Surrogate-model predictions

compound, symmetry, system, theory, result
diamond cubic Si, Fd-3m, P_Si–Pd_Si pair, surrogate HSE06, "binding energy E_b (neutral defects, > 0 is attractive) 1.14 eV"
2H-AlN, -, Ca_Al–N_i pair, ML-HSE06, "binding energy E_b (Ca_Al⁻ + N_i³⁻ ⇌ (Ca_Al–N_i)⁴⁻, > 0 is attractive) -0.8 eV"
monoclinic HfO2, P21/c, Al on Hf's site next to As on O's site, ML-HSE06, "binding energy E_b (E_F = E_v + E_g/2, > 0 is attractive) 0.86 eV"
diamond-cubic Ge, -, Hf_Ge–Sn_Ge pair, estimated HSE06, "binding energy E_b (Hf_Ge⁰ + Sn_Ge⁰ ⇌ (Hf_Ge–Sn_Ge)⁰, > 0 is attractive) 0 eV"